Y2IrOs3Si4 in P42/nnm
functional: ML-DFT-r2SCAN
bulk modulus: 185 GPa

a-Nb$_{0.75}$C$_{0.25}$ (ρ = 2.223 g/cm³)
functional: ML-DFT-r2SCAN
remark: a learned potential made the glass
static dielectric constant: 17.2

PaTaGe6 in R3m
functional: ML-OFR2
energy of formation: -0.17 eV/atom

P4/mmm Sr$_2$Nb$_5$O$_9$(001)/P$\bar{3}$m1 La$_2$O$_2$Se(0001) interface
functional: ML-r2SCAN+rVV10
remark: this method failed a lab check
work of separation: 1.24 J/m²

monoclinic TaNb$_3$Se$_8$ in Pm, Va$_\text{Nb}^{0}$, Nb-rich
functional: ML-r2SCAN+rVV10
defect formation energy: 4.63 eV

monoclinic LaNbO$_4$ (011) in P2$_1$/c
functional: ML-DFT-r2SCAN
ionization energy: 6.97 eV

hexagonal Sm$_5$Al$_2$Ga$_7$Sn$_2$ (10$\bar{1}$0) in P6$_3$
functional: ML-DFT-r2SCAN
work function: 3.63 eV

Cd(0001)/ZrO$_2$(001) (tetragonal zirconia structure) interface
functional: ML-r2SCAN+rVV10 with HSE06 band edges
electron barrier: 0.79 eV

rhombohedral Ni$_2$RuTiO$_6$ in R3
functional: ML-r2SCAN+U
remark: without LO-TO splitting
top optical phonon: 703 cm-1

LaTi2Mn in Cmcm
functional: ML-DFT-r2SCAN
shear modulus: 27.6 GPa

Al$_{0.9}$Zn$_{0.1}$O$_{1.45}$–ML MoSe$_2$ interface
functional: ML-r2SCAN with hybrid band edges
remark: a learned potential made the glass; this method failed a lab check
electron barrier: 1.54 eV

tetragonal MgGa$_2$SiAs$_4$ (110) in I$\bar{4}$2m, from the bulk band edges
functional: ML-DFT-r2SCAN
ionization energy: 5.28 eV

CuZn(110)/SiO$_2$(0001) (quartz structure) interface
functional: ML-r2SCAN+rVV10 with HSE06 band edges
electron barrier: 2.69 eV

monoclinic K$_2$Mn$_2$FeRh$_2$S$_9$ in P2$_1$/m
functional: ML-r2SCAN, quasi-harmonic to first order
mean linear thermal expansion at 300 K by r2SCAN: 15.2 10⁻⁶/K

melt-quenched amorphous SiNaO$_x$N$_y$ (Si:Na = 76:24, O:N = 66:34)
functional: ML-r2SCAN+rVV10
remark: a learned potential made the glass
Young's modulus: 95 GPa

trigonal Gd$_4$MgIr (0001) in P$\bar{3}$m1
functional: ML-DFT-r2SCAN
work function: 3.17 eV